nickel ferrite (100) [Imma] [spinel (110)]/zinc silicon nitride (010) [Pna2₁] heterojunction by ML-r2SCAN+rVV10 with HSE06 band edges → valence band discontinuity ΔEv (positive if higher in NiFe₂O₄) 0.62 eV
xenon difluoride (101) [I4/mmm]/yttrium indium oxide (101̄0) [P6₃cm] heterojunction by ML-r2SCAN+rVV10 with HSE06 band edges → valence band discontinuity ΔEv (positive if higher in XeF₂) -1.20 eV
P-3m1 MgCl2(0001) on R-3m B6O(0001) by ML-r2SCAN+rVV10 with HSE06 band edges → valence band discontinuity ΔEv (positive if higher in MgCl₂) -1.58 eV
barium orthoplumbate (112) [I4/mmm]/hafnium triselenide (001) [P2₁/m] heterojunction by ML-r2SCAN+rVV10 with HSE06 band edges → valence band discontinuity ΔEv (positive if higher in Ba₂PbO₄) -0.81 eV